Surrogate-model predictions

| Crystal | Case | Theory | Remark | Result |
|---|---|---|---|---|
| zinc-blende SiC | nearest-neighbour pair of a single B atom replacing Si and Pt on the Si sublattice | surrogate HSE06 | shallow levels aren't counted | 0/-1 level, VBM-referenced 0.8 eV |
| wurtzite AlN | Mn on Al's site next to Sb on Al's site | ML-estimated HSE06 | - | binding energy, neutral complex from neutral partners 2.14 eV |